Estimated by a model fitted to DFT

* monoclinic HfO2 (P21/c), interstitial Cu next to interstitial N: surrogate HSE06 (remark: shallow levels aren't counted) 0/-2 level below the conduction band minimum 2.22 eV
* α-Al2O3, Se on the O site paired with a missing Al atom: ML-estimated HSE06 (remark: shallow levels aren't counted) location of ε(+2/+1) above the valence band edge 1.89 eV
* HfZrO4 (Pc), substitutional Cd on the Zr sublattice paired with an extra, interstitial F atom, an ordered alloy: ML-estimated HSE06 binding energy evaluated at the conduction band's bottom 0.16 eV
* 4H-SiC, S in place of one C atom next to a Ti atom occupying a C site: ML-predicted HSE06 (remark: shallow levels aren't counted) depth of the +2/+1 level below the CBM 0.87 eV
* zinc-blende GaAs (F-43m), C on As's site next to interstitial vanadium (V, which isn't a vacancy): ML-HSE06 E$_{bind}$ ((C$_{As}$–vanadium$_{i}$)$^{0}$ from C$_{As}^{-}$ + vanadium$_{i}^{+}$, positive if bound) 0.55 eV
* α-quartz SiO2, F_O-O_i pair: ML-estimated HSE06 binding energy (positive if they attract) (F_O(+1) + O_i(-2) → F_O–O_i(-1)) 5.5 eV
* Si-I, interstitial Cl next to interstitial H: estimated HSE06 binding energy in the neutral charge state 2.15 eV
* wurtzite AlN, Re-on-Al substitution immediately neighbouring one N atom in an interstitial position: surrogate HSE06 (remark: shallow levels aren't counted) thermodynamic charge transition level (0/-1) from the valence band 3.86 eV